Estimates, from a fitted model

# ML-estimated longitudinal sound velocity [km/s]
AlTi2Te0.6C0.4, 6.5
Be2Ge0.05Si0.95O4, 10.5
Y2SiF2, 5.8
Mg2Si0.711Pd0.079Sn0.2Sb0.01, 6.5
HgBaP2O7, 4.18
CaMgO0.02Si1.98Br6, 3.15
NiTa3S6, 4.62
In0.21CuGa0.79Te2, 3.76